ML estimates for known or invented materials

[ML-r²SCAN] Mo host with Bi solute at T = 600 K: free energy of segregation to grain boundaries = -1.6 eV
[ML-r²SCAN] Cl in Al at 900 K: free energy of segregation to grain boundaries = -1.4 eV
[ML-r²SCAN] Al host with I solute at T = 800 K: free energy of segregation to grain boundaries = -1.8 eV
[ML-r²SCAN] I in Ag at 800 K: free energy of segregation to grain boundaries = -0.6 eV
[ML-r²SCAN] Al host with Cl solute at T = 400 K: free energy of segregation to grain boundaries = -1.4 eV
[ML-r²SCAN] Ta host with Rh solute at T = 550 K: free energy of segregation to grain boundaries = -0.6 eV
[ML-r²SCAN] V impurity in HCP Co at T = 600 K: free energy of segregation to grain boundaries = -0.2 eV
[ML-r²SCAN] Al host with Hf solute at T = 600 K: free energy of segregation to grain boundaries = -0.3 eV